The following values are all machine-learning estimates of the named functional's results, rather than calculations or measurements. Some random noise has been added.

Next is the Zn_Si substitutional defect at the Ta<sub>2</sub>AlC/Si(100) interface (remark: an idealized interface), where ML-estimated r²SCAN puts the segregation energy (final minus initial energy as the dopant leaves the semiconductor interior for the best interface site) at -1.9 eV.
The ML-estimated HSE data give the complex binding energy (energy cost of separating the pair) for neutral pair from neutral constituents for Se_O-Ag_i in rutile titanium dioxide as about 0.77 eV.
Result for a molybdenum interstitial complexed with an oxygen vacancy (Mo_{i}–V_{O}) in α-quartz GeO2 (P3121), ML-estimated HSE level, binding energy of the complex (neutral defects, positive means attraction): 2.3 eV.
ML-estimated r²SCAN predicts the interface segregation energy (referenced to the dopant inside the semiconductor, negative if the best interface site attracts it) for the F_i defect at the boundary between Si(111) and a film of YTe (remark: an idealized interface) to be -3.3 eV.
The best-site segregation energy (interface minus semiconductor interior) for one Mo atom in an interstitial position where NbGe<sub>2</sub> meets Si(111) (remark: an idealized interface), according to ML-estimated r²SCAN, is -2.48 eV.
Within ML-estimated r²SCAN, the interface segregation energy (referenced to the dopant inside the semiconductor, negative if the best interface site attracts it) for V<sub>3</sub>Si (A15) on SiGe(100) with an extra Ti atom between lattice sites at the interface (remark: an idealized interface) comes to -2.6 eV.
We consider the fluorine-chromium pair (F_As–Cr_In) in CuAu-I ordered In₀.₅Ga₀.₅As (P-4m2, atomically ordered alloy), for which the ML-estimated HSE binding energy E_b (neutral defects, positive if bound) is 0.2 eV.
Turning to Nb at an interstitial site at the interface of Si(100) with an overlayer of Cd (hcp) (remark: an idealized interface), the ML-estimated r²SCAN best-site segregation energy amounts to -0.6 eV.
The ML-estimated HSE value of the interstitial-to-cluster binding energy for an interstitial Zr atom trapped by the Sb4V complex in silicon (remark: all defects neutral) is 1.38 eV.
Property: E<sub>b</sub> (neutral defects, positive means attraction); system: the Mn<sub>Ge</sub>-Au<sub>i</sub> complex in α-Ge; ML-estimated HSE value: 1.6 eV.
